In place of calculations or measurements, all entries below give a machine-learned model's estimate of what the named method would yield. Some random noise has been added.

Applied to the Se-on-Si substitution located at the Si(110)/Ti boundary (remark: an idealized interface), surrogate r2SCAN gives the segregation energy (best interface site versus semiconductor bulk, negative values favour pile-up) as -2.7 eV.
When an interface between Hf2Cu and Si(001) containing a single Sn atom replacing Si (remark: an idealized interface) is treated with surrogate r2SCAN, the segregation energy (energy change on moving the dopant from inside the semiconductor to its most stable interface site) is -0.28 eV.
Modelling a single Al atom replacing Si at the interface of NiSi2 on SiGe(001) (remark: an idealized interface) with surrogate r2SCAN, one finds that the interfacial dopant segregation energy is -1.65 eV.
Within the surrogate r2SCAN approximation, the dopant segregation energy (best interface site relative to the semiconductor interior, negative if the interface is preferred) for an extra Al atom between lattice sites at an interface site in the amorphous Nb2O5/Si(001) stack (remark: an idealized interface; a learned potential made the glass) takes the value -3.14 eV.
As for one Se atom in place of a host Si atom at the interface between LuSi (CrB type) and SiGe(001) (remark: an idealized interface), the interfacial dopant segregation energy with surrogate r2SCAN comes out at -1.26 eV.
Going by surrogate r2SCAN, the segregation energy (best interface site versus semiconductor bulk, negative values favour pile-up) for one Pt atom in an interstitial position at the GdSi (FeB type)/Si(110) interface (remark: an idealized interface) should be -3.74 eV.
Surrogate r2SCAN puts the interface segregation energy (lowest-energy interface site minus semiconductor bulk site) for interstitial Hf at the boundary between Si(001) and a film of Ti (hcp) (remark: an idealized interface) at about -3.5 eV.
